Estimated by a model fitted to DFT

When Cmcm YSi(010) on Pm-3m ScAl3(110) is calculated with ML-predicted r2SCAN+rVV10, the ideal work of separation (W_sep) is 2.3 J/m². When Pm-3m TiRe(110) on R-3 MgTiO3(01-12) is calculated with ML-predicted r2SCAN+rVV10 (remark: this method failed a lab check: work of separation), the ideal work of separation (W_sep) is 2.2 J/m². When IrO2(110) deposited on Cr(100) is calculated with ML-predicted r2SCAN+rVV10, the ideal work of separation (W_sep) is 4.6 J/m². We ran ML-predicted r2SCAN+rVV10 on CoAl(111) deposited on NiGe(001) and found that its ideal work of separation (W_sep) is 3.8 J/m². When Pm-3m Ti3AlC(100) on Im-3m Na(100) is calculated with ML-predicted r2SCAN+rVV10, the ideal work of separation (W_sep) is 0.9 J/m². When InP(110) deposited on LaCuOSe(100) is calculated with ML-predicted r2SCAN+rVV10, the ideal work of separation (W_sep) is 0.6 J/m². When Ca(100) deposited on PrAlO3(01-12) is calculated with ML-predicted r2SCAN+rVV10 (remark: this method failed a lab check: work of separation), the ideal work of separation (W_sep) is 1.4 J/m². We ran ML-predicted r2SCAN+rVV10 on Fm-3m LaS(100) on Pa-3 PtP2(100) (remark: this method failed a lab check: work of separation) and found that its ideal work of separation (W_sep) is 2.5 J/m². When Immm V3B4(001) on R-3m LaCuO2(01-12) is calculated with ML-predicted r2SCAN+rVV10 (remark: this method failed a lab check: work of separation), the ideal work of separation (W_sep) is 2.4 J/m². We ran ML-predicted r2SCAN+rVV10 on ZrMo2(100) deposited on LaMg(110) and found that its ideal work of separation (W_sep) is 2.7 J/m². We ran ML-predicted r2SCAN+rVV10 on CoSi2(110) deposited on HfMo2(110) and found that its ideal work of separation (W_sep) is 5 J/m². We ran ML-predicted r2SCAN+rVV10 on NbRh3(110) deposited on ε-GaSe(0001) (remark: this method failed a lab check: work of separation) and found that its ideal work of separation (W_sep) is 1.4 J/m². When Sn(100)/LaPO4(010) (monazite structure) is calculated with ML-predicted r2SCAN+rVV10 (remark: this method failed a lab check: a work of adhesion's change between two substrates), the separation work is 0.4 J/m². We ran ML-predicted r2SCAN+rVV10 on Ag3Sn(021) deposited on Ti(10-10) and found that its ideal work of separation (W_sep) is 3.3 J/m². When InAs(110) deposited on trigonal SiO2(10-11) is calculated with ML-predicted r2SCAN+rVV10, the ideal work of separation (W_sep) is 1.1 J/m². We ran ML-predicted r2SCAN+rVV10 on Zn(0001) on Al-ended Ta2AlC(0001) (211 MAX structure) (remark: this method has passed no lab check, and failed one on pairs that react) and found that its separation work is 2 J/m².